Estimates, from a fitted model

Columns: ML-estimated bulk modulus B [GPa]; ML-estimated Debye temperature [K]; ML-estimated volume per atom [Å³]; ML-estimated linear thermal expansion coefficient [ppm/K]; ML-estimated Young's modulus E [gigapascals]
PO2F = 15.2 273 14.11 28 25
AuMo3Zr2GdYb2 = 98 219 21.9 10 100
Al1.5Ga4.5As = 59 266 19.83 15 78
Fe0.2Co0.8As = 148 396 13.65 13 200
Cr3Si2Br3O7 = 55 386 14.89 9 100
Sr4Br2O = 31.4 203 30.0 26 40
LaSeCl = 62 261 25.9 16 76
Be2Al2Te5 = 40.6 231 26.6 11 59
Ti2Al3 = 109 580 16.16 12 190
Fe2Ti2O7 (Fd-3m, #227) = 203 628 10.54 7.8 230
Sn2Ga3NdO8 = 74 324 15.16 6.9 90
Ni0.56Au0.44 = 175 256 13.60 14 140
AlIO = 28.7 240 23.3 17 46
Ni0.95Co0.05H2SO5 (C2/c) = 60 467 9.57 15 80
Ni2.94La0.1Al0.88Ta0.08 = 172 437 12.15 12 210
N8O = 8.2 193 13.97 31 11
Ir2Dy2S7 (Fd-3m, #227) = 114 300 18.70 9 130
LaNO4 = 71 343 13.12 16 69
CuGeSe3 = 33.2 202 23.3 12 42
Ni59Be41 (Fm-3m, #225) = 181 547 9.28 13 210
Dy0.02Y6.98Pt3 = 70 199 26.1 13 60
Mg0.11Mn0.89Cr2O4 (Fd-3m, #227) = 199 568 10.68 5.6 180
Tl3Yb = 43.7 124 26.4 25 40
CsF2 (Pnna, #52) = 18.5 141 23.0 33 16